Predictions of a model fitted to DFT for possibly hypothetical materials (not first-principles results):

With ML-r²SCAN with HSE06 band edges, we obtain for the 3C-SiC(001)–PtGe2 interface (remark: this method failed a lab check) an electron injection barrier of 0.62 eV.
Calculations on FeGe on Si(110), with segregated Sb with ML-r²SCAN with HSE06 band edges (remark: this method failed a lab check) yield an electron injection barrier of 0.27 eV.
With ML-r²SCAN with HSE06 band edges, we obtain for the ZnO(000-1)–Ti3SiC2 interface (remark: this method failed a lab check) an electron injection barrier of -0.16 eV.
With ML-r²SCAN with HSE06 band edges, we obtain for the GaN(10-10)–BaSi interface (remark: this method failed a lab check) an electron injection barrier of 0.88 eV.
With ML-r²SCAN with HSE06 band edges, we obtain for OsO2 on ZnS(110) (remark: this method failed a lab check) an electron injection barrier of 1.98 eV.
With ML-r²SCAN with HSE06 band edges, we obtain for the O-terminated diamond(001)–Y interface (remark: this method failed a lab check) an electron injection barrier of 4.01 eV.
With ML-r²SCAN with HSE06 band edges, we obtain for the β-Ga2O3(010)–NbPd3 interface (remark: this method failed a lab check) an electron injection barrier of 0.45 eV.
Calculations on the BP(001)–Sc3RuC4 interface with ML-r²SCAN with HSE06 band edges (remark: this method failed a lab check) yield an electron injection barrier of 0.80 eV.